Estimates, from a fitted model

# ML-estimated thermal conductivity k [W m⁻¹ K⁻¹]; ML-estimated formation enthalpy [eV/atom]
Eu1 H1 Ni1, 8.6 -0.43
TbSc0.8In0.2O3, 2.13 -3.7
AgAlS0.5O1.5, 1.33 -1.9
Ti0.3Zr0.7O2, 3.46 -3.6
Ba3Cu3Sc3.6B0.4O12, 2.81 -2.9
Ca1 Na1 Sb1, 2.18 -0.9
H4 O6 S1 Sr1, 1.04 -1.7
Ag1 La1 O1 Se1, 1.76 -2.2
Ag1 Cs1 Te1, 0.75 -0.74
BaBiPbS3F, 0.71 -1.5
Cd0.85Sr0.15F2, 1.64 -2.7
Al0.77B0.23N, 15.9 -1.5
LiIn5Se8, 2.07 -0.73
tetraphosphorus triselenide (P4Se3), 2.43 -0.10
Ag1 O2 Sb1, 1.34 -1.0
Pnma Cs0.009Rb0.001Bi2S3, 0.85 -0.30
Ge1 Sb1 Te1, 1.75 -0.12
R-3 SnPTe3, 0.90 -0.11
Ho2 Mg1 Te4 (Pnma), 1.37 -1.4
Bi1 Cd1 Li1 (F-43m), 2.60 -0.31
B2 Co2 Lu7, 1.96 -0.36
Ag9 Cs1 Te5, 0.187 -0.25
As2 Ba1 Ca2, 3.05 -1.3
Zr0.5Ti0.5CoSb, 11.7 -0.71
As17 Co6 La6, 4.03 -0.8
Ba1 Na2 Si1, 1.07 -0.23
Nb1 P2 S2, 7.2 -0.78
Ga1 Ge1 P3, 5.5 -0.24
Y3GaCoO7, 2.87 -3.1
Mg2Ge0.3Si0.7, 3.99 -0.28
Er3 In5 O12 (Ia-3d), 6.4 -2.7
Be0.16Zn0.84Se, 4.67 -0.9